- ZrCr2O6 [C2/m, #12]: ML-DFT-HSE06 estimated energy band gap 1.80 eV